Properties predicted by machine learning for real and hypothetical materials

SrSb2O6 (11-20) deposited on NbGa3 (101) | ML-r2SCAN+rVV10 (remark: this method failed a lab check) | work of separation W_sep 2.5 J/m2